Machine-learning estimates, not calculations

compound & system & method & binding energy of the pair in charge state +1 [eV] \\
\hline
monoclinic HfO2 & vacant O site adjacent to the Na_i defect & ML-predicted HSE06 & 0.64 \\